{"formula": "Pd₅NiPt", "sg": "#123", "xc": "ML-r²SCAN", "longitudinal sound speed [km/s]": 4.61}
{"formula": "FeSbWO6", "sg": "P42nm", "xc": "ML-r2SCAN+U", "estimated band gap with spin-orbit coupling [eV]": 1.28}